Values estimated by a neural network

crystal	functional	energy per unit interface area [J/m^2]
InGaAs₂(110) contacted by LaPd₅	ML-r²SCAN	-0.16
Cd₂SeTe(001) contacted by TaCr₂	ML-r²SCAN	0.97
AlGaN₂(10-10) contacted by strontium monosilicide	ML-r²SCAN	0.97
gallium nitride (000-1) contacted by ZrRu	ML-r²SCAN	1.46
silicon(001) contacted by La₂Sb, with interfacial Te	ML-r²SCAN	-0.51
LaTe on Cd2SeTe(001)	ML-r²SCAN	-0.57
InGaP₂(001) contacted by TiIr	ML-r²SCAN	0.41
zinc oxide (0001) contacted by lanthanum	ML-r²SCAN	-7.06
AlGaAs₂(001) contacted by rhenium diboride	ML-r²SCAN	2.85
La2Sb on InGaAs2(001)	ML-r²SCAN	-1.62
gallium antimonide (001) contacted by VIr	ML-r²SCAN	1.09
germanium(001) contacted by ScNi₂	ML-r²SCAN	0.10
InGaAs₂(001) contacted by niobium carbide	ML-r²SCAN	0.87
Ca5Ge3 on Si(001), with segregated La	ML-r²SCAN	-0.04
SiGe(110) contacted by Ru₂B₃	ML-r²SCAN	1.01
aluminum nitride (10-10) contacted by Pd₅In₃	ML-r²SCAN	2.23